According to ML-r2SCAN+rVV10, the tetragonal Li2HgSiTe4(001) surface in No. 121 (from the bulk band edges) has an IP of 4.72 eV.